Learned estimates of DFT results for materials that may not exist:

Calculations on a BaSnO3/SrZrxGe1−xO3 (x = 0.5) heterostructure, strained to NdScO3 (001) with an ML model of a dielectric-dependent hybrid+SOC (remark: this method failed a lab check) yield a hole barrier from the first layer into the second of -0.3 eV.